Within ML-HSE06 hybrid DFT, C on S's site in GeS2 [P42/nmc] (remark: further charges may be stable) is found to have a (+/0) defect level above the top of the valence band of 0.94 eV.

Pnma PtSi(011) on R3m ZrCl2(0001) was studied in ML-r2SCAN+rVV10 (remark: this method failed a lab check), where its work of separation (WoS) equals 0.32 J/m².

Within ML-r2SCAN+rVV10, Se$_{48}$Al$_{28}$Hf$_{24}$ glass (remark: a learned potential made the glass) is found to have a ΔE$_{f}$ of -1.03 eV atom⁻¹.

Within ML-HSE06 hybrid DFT, strontium platinum hydride (SrPtH$_{3}$) [C2/c] is found to have an estimated band-gap energy of 2.11 eV.

Rb2NaMg2H5Te4O14 [P21/c] was studied in ML-r2SCAN+rVV10, where its estimated band-gap energy equals 4.09 eV.

V on W's site in Cu2WS4 [I-42m] was studied in ML-HSE06 hybrid DFT (remark: further charges may be stable), where its (0/−) defect level above the top of the valence band equals 0.60 eV.

Within ML-r2SCAN meta-GGA, the (013) surface of Sr6O [Fddd] is found to have a γ$_{surf}$ of 0.35 J/m².

the GaN–a-Ca$_{2}$Ga$_{2}$O$_{5}$ interface was studied in ML-r2SCAN with hybrid band edges (remark: a learned potential made the glass; this method failed a lab check), where its E$_{c}$(Ca$_{2}$Ga$_{2}$O$_{5}$) - E$_{c}$(GaN) equals 0.88 eV.